Machine-learning estimates, not calculations

When a cubic Rh(111)/cubic ZrRh3(110) junction is calculated with ML-estimated r2SCAN+rVV10, the work of separation is 4.41 J/m2.
We ran ML-estimated r2SCAN+rVV10 on I4/mmm Y2BiO2(103) on C2/c LuNbO4(010) (remark: this method failed a lab check: work of separation) and found that its work of separation is 1 J/m2.
We ran ML-estimated r2SCAN+rVV10 on a tetragonal Mo5Si3(100)/trigonal Nd2O2S(0001) junction (remark: this method failed a lab check: work of separation) and found that its work of separation is 1.46 J/m2.
When an orthorhombic TiGe2(111)/tetragonal LaCuOSe(102) junction is calculated with ML-estimated r2SCAN+rVV10 (remark: this method failed a lab check: work of separation), the work of separation is 0.8 J/m2.
When an orthorhombic Ga(001)/monoclinic MnPS3(001) junction is calculated with ML-estimated r2SCAN+rVV10 (remark: this method failed a lab check: work of separation), the work of separation is 0.38 J/m2.
We ran ML-estimated r2SCAN+rVV10 on a cubic NdSb(100)/cubic Pt(100) junction and found that its work of separation is 3.1 J/m2.
We ran ML-estimated r2SCAN+rVV10 on an orthorhombic Ga(100)/cubic Pd(110) junction and found that its work of separation is 4.33 J/m2.
We ran ML-estimated r2SCAN+rVV10 on a tetragonal BaCu2O2(001)/cubic NaBr(100) junction and found that its work of separation is 0.73 J/m2.
When Cu(111) on CaCO3(10−14) (calcite structure) is calculated with ML-estimated r2SCAN+rVV10 (remark: this method failed a lab check: a work of adhesion's change between two substrates), the work of separation is 0.63 J/m2.
When a Ru(0001)/ZnGa2O4(001) stack is calculated with ML-estimated r2SCAN+rVV10 (remark: this method failed a lab check: a work of adhesion's change between two substrates), the work of separation is 1.59 J/m2.
When a hexagonal Mg(10-10)/cubic CoAl(110) junction is calculated with ML-estimated r2SCAN+rVV10, the work of separation is 2.3 J/m2.
We ran ML-estimated r2SCAN+rVV10 on a cubic ErAs(100)/cubic KH(110) junction (remark: this method failed a lab check: work of separation) and found that its work of separation is 0.58 J/m2.
We ran ML-estimated r2SCAN+rVV10 on a cubic YbIn(111)/orthorhombic ScSi(010) junction and found that its work of separation is 1.82 J/m2.
We ran ML-estimated r2SCAN+rVV10 on a rhombohedral Ni3S2(10-11)/cubic Al(110) junction and found that its work of separation is 1.91 J/m2.
When Pnma Na2S5(110) on Pnma LaInO3(100) is calculated with ML-estimated r2SCAN+rVV10, the work of separation is 0.73 J/m2.
When a hexagonal PtSb(10-10)/cubic NiAl(110) junction is calculated with ML-estimated r2SCAN+rVV10, the work of separation is 2.19 J/m2.
When an orthorhombic Pt2Ge3(100)/tetragonal LuPO4(100) junction is calculated with ML-estimated r2SCAN+rVV10 (remark: this method failed a lab check: work of separation), the work of separation is 0.77 J/m2.
When a hexagonal Ho(0001)/trigonal ZrS2(0001) junction is calculated with ML-estimated r2SCAN+rVV10 (remark: this method failed a lab check: work of separation), the work of separation is 2.84 J/m2.
We ran ML-estimated r2SCAN+rVV10 on a tetragonal BaZrN2(001)/orthorhombic ScAlO3(100) junction and found that its work of separation is 0.99 J/m2.
We ran ML-estimated r2SCAN+rVV10 on a cubic Al(100)/cubic ZrRh3(111) junction and found that its work of separation is 4.41 J/m2.
We ran ML-estimated r2SCAN+rVV10 on CuPd(110) on BeO(10−10) (wurtzite structure) (remark: this method failed a lab check: a work of adhesion's change between two substrates) and found that its work of separation is 0.91 J/m2.
When a hexagonal HfB2(10-11)/cubic RbCaF3(100) junction is calculated with ML-estimated r2SCAN+rVV10 (remark: this method failed a lab check: work of separation), the work of separation is 1.32 J/m2.
We ran ML-estimated r2SCAN+rVV10 on an orthorhombic Zr3AlN(021)/tetragonal Pt2Si(101) junction and found that its work of separation is 3.94 J/m2.
We ran ML-estimated r2SCAN+rVV10 on P6422 TaSi2(10-11) on Pnma Ni2Si(001) and found that its work of separation is 3.65 J/m2.